Calculated results with some random noise added

HfO2 in Pca21, Sr on Hf's site next to Y on Hf's site | approximate DFT-HSE06 (remark: the host may rearrange around Sr_Hf–Y_Hf(+1)) | transition level above valence band (+1/0): 1.08 eV